Estimated by a model fitted to DFT

orthorhombic trinickel boride (010) grown on cubic aluminum(110)
functional: estimated r2SCAN+rVV10
work of separation: 4.7 J/m^2